Ba3CuSbOs2Pd3O17 (R-3m)
functional: ML-r2SCAN
hydrostatic bulk modulus: 105 GPa

Ca3Rh2P3 (Cmcm)
functional: ML-r2SCAN
hydrostatic bulk modulus: 85 GPa

YMg3In8Ni4Pd2 (#216)
functional: ML-r2SCAN
hydrostatic bulk modulus: 89 GPa

monoclinic lithium manganese sulfate
functional: ML-r2SCAN+U
hydrostatic bulk modulus: 45 GPa

Sr-La-Pt-Au compound SrLaPt2Au22 (#156)
functional: ML-r2SCAN
hydrostatic bulk modulus: 130 GPa

CdSb2 (I4122)
functional: ML-r2SCAN+rVV10
hydrostatic bulk modulus: 36 GPa

Ta-Be compound Ta2Be3 (#63)
functional: ML-r2SCAN
hydrostatic bulk modulus: 194 GPa

GaNa(PO4)2 (C2/m)
functional: ML-r2SCAN+U
hydrostatic bulk modulus: 46 GPa